{"compound": "monoclinic Ag2CdGeTe2Se2", "space_group": "C2, no. 5", "system": "indium dopant on a cadmium site (In_Cd)", "method": "ML-hybrid DFT (HSE06)", "remark": "further charges may be stable", "(0/+1) thermodynamic transition level above the valence band edge [eV]": 0.79}
{"compound": "monoclinic MnCr2Te4", "space_group": "C2/m, no. 12", "method": "ML-DFT (r2SCAN)", "remark": "without LO-TO splitting", "ω_max(Γ) [cm⁻¹]": 233}
{"compound": "amorphous Fe0.68Ni0.24Ta0.08", "method": "ML-DFT (r2SCAN)", "remark": "a learned potential made the glass", "formation energy [eV atom⁻¹]": 0.08}
{"compound": "orthorhombic CuGa2O4", "space_group": "Imma, no. 74", "system": "(011) facet, from the bulk band edges", "method": "ML-hybrid DFT (HSE06)", "IP [eV]": 6.91}
{"compound": "amorphous Hf0.9Ti0.07Sc0.03O1.985", "method": "ML-r²SCAN+rVV10", "remark": "a learned potential made the glass", "density ρ [g/cm^3]": 9.03}
{"compound": "amorphous Al0.71Zr0.17La0.12O1.585", "method": "ML-r²SCAN with HSE06's shift", "remark": "a learned potential made the glass; this method failed a lab check", "estimated optical band gap (Tauc) [eV]": 5.76}
{"compound": "amorphous Ta52Zr48", "method": "ML-DFT (r2SCAN)", "remark": "a learned potential made the glass", "density ρ [g/cm^3]": 11.09}
{"compound": "hexagonal ThGeC6", "space_group": "P6_3mc, no. 186", "system": "(10-10) facet", "method": "ML-DFT (r2SCAN)", "IP [eV]": 5.16}
{"compound": "amorphous Si0.83Mg0.17O1.83", "method": "ML-r²SCAN+rVV10", "remark": "a learned potential made the glass", "formation energy [eV atom⁻¹]": -2.96}
{"compound": "tetragonal NaFe2F6", "space_group": "P4_2nm, no. 102", "system": "T = 300 K", "method": "ML-r²SCAN+U", "isotope-pure lattice thermal conductivity (LTC) [W/m-K]": 2.77}
{"compound": "monoclinic Mg4SbI5", "space_group": "C2/m, no. 12", "method": "ML-r²SCAN+rVV10", "effective mass of holes [m_0]": 0.66}
{"compound": "orthorhombic Ni8PdPt3Ir4O32", "space_group": "Pmm2, no. 25", "method": "ML-DFT (r2SCAN)", "remark": "without LO-TO splitting", "ω_max(Γ) [cm⁻¹]": 724}